Estimates, from a fitted model

Columns: ML-estimated band-gap energy [eV]; ML-estimated Young modulus [GPa]
MgZnSO, 3.93 95
TaNb2AgS10, 1.01 64
RbGa2AsS6, 2.82 36.3
CaP (calcium monophosphide), 1.11 83
BaC0.9V0.1O3, 3.34 62
ZnOP0.006As0.034, 3.28 115
Ba2CoOsO6, 0.58 132
Sr3Au2Ge3O12, 2.71 112
TbY3S6, 2.27 88
Al2Zn0.92Cd0.08S4, 3.64 113
P2_1/c Tl2CuSbS3, 1.35 29.9
Cd0.9Zn0.1Se, 1.78 45.2
TeS0.12O1.88, 3.44 55
Cd3Te2Cl2, 2.57 31.8
Zn0.97Cd0.03Te, 2.24 60
TlPPbSe4, 1.61 26.6
P-421m Ba0.75Mg0.25Se3, 1.73 47.5
CsFe0.2Er0.8ZnSe3, 1.93 38.4
CoBr3, 1.76 23.3
InP0.3Sb0.7, 0.29 62
Y3Ge4.9Si0.1N9O, 3.32 208
Pb0.93Sr0.07Te, 0.41 59
CaB3.85Sc0.15H18S16, 3.44 16.8
Cs3Li6Fe2Sb3As2, 0.55 37.1
Na1.3Ag0.7Bi2GeTe6, 0.40 38.2
Co0.92Cu0.08O, 2.45 164
SrLi0.1Ag0.9Sb, 0.75 67
Na6ZnS4, 3.44 44.9
Sr2Mg0.05Zn0.95Cu2Se2O2, 2.23 98
Rb1.99Cs0.01KScI6, 2.82 15.5
RuSb3, 0.17 144
HZnN, 3.06 80